- P6<sub>3</sub>/mcm Hf<sub>5</sub>Ge<sub>3</sub>(10-10)/Fm-3m CoSi<sub>2</sub>(111) interface: ML-r2SCAN+rVV10 (remark: this method failed a lab check) work of separation W<sub>sep</sub> 3.9 J/m²
- Hg<sub>3</sub>SbAsS<sub>3</sub> (P2<sub>1</sub>/c), absolute temperature 300 K: ML-r2SCAN+rVV10 lattice contribution to thermal conductivity in the isotopically pure limit 0.6 W/(m·K)
- HgBi<sub>2</sub>Ta<sub>2</sub>O<sub>9</sub>(110) (Cmc2<sub>1</sub>): ML-r2SCAN ionization energy 6.6 eV
- MgMn<sub>5</sub>Ir<sub>4</sub>Rh (F-43m): ML-r2SCAN plasma frequency 2.9 eV
- Zr<sub>2</sub>CrAg(111) (Fm-3m): ML-r2SCAN surface formation energy 1.7 J/m²
- ScHf7Os8 (I4/mmm): ML-r2SCAN formation energy -0.8 eV atom⁻¹
- BaLaAgS<sub>3</sub> (C2/m): ML-r2SCAN+rVV10 estimated electronic band gap 1.3 eV
- Hf<sub>2</sub>Sb(103) (I4/mcm): ML-r2SCAN surface formation energy 1.5 J/m²
- K<sub>2</sub>GeN<sub>4</sub> (Pnma): ML-r2SCAN+U (remark: without LO-TO splitting) maximum zone-center phonon frequency (no LO-TO splitting) 1354 cm^-1
- monolayer GeS on Sn(100): ML-r2SCAN+rVV10 with HSE06 band edges (remark: this method failed a lab check) barrier height Φ<sub>Bn</sub> 1.0 eV
- V<sub>4</sub>AuAlC<sub>2</sub>(10-12) (P-6m2): ML-r2SCAN surface formation energy 2.3 J/m²
- Im-3m Na(100)/Pnna GeAsSe(001) interface: ML-r2SCAN+rVV10 (remark: this method failed a lab check) work of separation W<sub>sep</sub> 0.8 J/m²